| Formula | Method | Remark | φBp [eV] |
|---|---|---|---|
| NbP(001) (I41md)/Rb2SnCl6(111) (Fm-3m) interface | ML-r2SCAN+rVV10 with HSE06 band edges | this method failed a lab check | 3.9 |
| R-3m Ti5Al2C3(0001) on P42/nmc ZrO2(001) | ML-r2SCAN+rVV10 with HSE06 band edges | this method failed a lab check | 5.0 |
| I4/mmm WSi2(001) on Pnma SmInO3(001) | ML-r2SCAN+rVV10 with HSE06 band edges | this method failed a lab check; 4f levels left out | 3.4 |
| Cu(110) (Fm-3m)/Rb2Se(110) (Fm-3m) interface | ML-r2SCAN+rVV10 with HSE06 band edges | this method failed a lab check | 2.2 |